Approximate values: calculated results with some random noise added.

We consider vacancy-mediated fluorine diffusion on the oxygen sublattice in Ga2O3 (No. 12, β-phase, triply positive) (remark: The guest and the vacancy have formal charges of one sign, so they may repel, and be kept together only by the definition), for which the approximate r²SCAN upper bound on the migration barrier in the (1 0 0) plane is 1.86 eV.
In the case of molybdenum hopping between interstitial positions in SnO2 (No. 136, rutile, triply positive, unpaired electrons: 3) (remark: At the lowest form or the saddle a carrier is only weakly bound, and spreads over much of the supercell; If the spin changes on the way, to 1 unpaired electrons, the barrier in r2SCAN could be as low as 1.38 eV; If the spin changes on the way, to 1 unpaired electrons, the barrier in HSE06 could be as low as 1.51 eV), the upper bound on the 3D migration barrier from approximate r²SCAN is 1.72 eV.
Approximate r²SCAN upper bound on the 3D migration barrier for hydrogen hopping between interstitial positions in ZnGaInO4 (No. 10, ordered crystalline, singly positive): 1.42 eV.
According to approximate r²SCAN, the upper bound on the 3D migration barrier for sodium hopping between interstitial positions in SnO (No. 129, tetragonal, singly positive) equals 1.10 eV.
When Ge migration by the vacancy mechanism in La2O3 (P-3m1, hexagonal, on La's site, paired with a vacancy of La, charge -2) (remark: The lowest form's or the saddle's largest moves, in the smaller cell and then in HSE06, add up to over 0.8 Å, so HSE06's value is less sure) is treated with approximate r²SCAN, the upper bound on the 3D migration barrier is 3.22 eV.
Approximate r²SCAN upper bound on the 3D migration barrier for argon hopping between interstitial positions in ordered Hf0.5Zr0.5O2 (No. 7, ordered ferroelectric, net charge 0) (remark: r2SCAN's barrier changed by -0.35 eV from the smaller supercell to the larger, so it may not be converged in the cell's size): about 2.79 eV.
Within approximate r²SCAN, the upper bound on the 3D migration barrier for F migration by the interstitial mechanism in GaN (P63mc, wurtzite, charge -1) comes to about 2.2 eV.
The approximate r²SCAN result for the upper bound on the migration barrier in the (0 1 0) plane of gallium hopping between interstitial positions in ordered Hf0.5Zr0.5O2 (No. 7, ordered ferroelectric, triply positive) is about 2.55 eV.
